In place of calculations or measurements, all entries below give a machine-learned model's estimate of what the named method would yield. Some random noise has been added.

ML-estimated r2SCAN puts the solute segregation energy (energy with the dopant at its preferred interface site less that with it in the semiconductor) for interstitial vanadium at the interface that Si(111) forms with IrGa (relaxed from COD 1523837) (remark: an idealized interface) at -2.60 eV.
Within the ML-estimated r2SCAN approximation, the bulk-to-interface transfer energy (dopant energy at the best interface site minus that in the semiconductor) for Te on a host lattice site at the interface between In and Ge(111) (remark: an idealized interface) takes the value -1.9 eV.
System: Ag at an interstitial site at an interface site in the HfOs/Si(110) stack (remark: an idealized interface); functional: ML-estimated r2SCAN; interface segregation energy (referenced to the dopant inside the semiconductor, negative if the best interface site attracts it): -1.9 eV.
Method: ML-estimated r2SCAN; property: solute segregation energy (energy with the dopant at its preferred interface site less that with it in the semiconductor); structure: a single Zn atom replacing Si sitting between the ScSi film and the SiGe(110) surface (remark: an idealized interface); value: -0.7 eV.
Entry for interstitial W at the interface of SiGe(001) with an overlayer of amorphous Ti0.8Si0.2O2 (remark: an idealized interface; a learned potential made the glass): ML-estimated r2SCAN best-site segregation energy = -0.7 eV.
